Calculated results with some random noise added

gallium(III) nitride (GaN), Ca_Ga-Sc_Ga associate / approximate HSE06 hybrid DFT / transition level below conduction band (0/-1) 3.05 eV